formula, space group, functional, current spin polarisation P [%]
Ni2Pd3Pt2, P-1, ML-r2SCAN, 32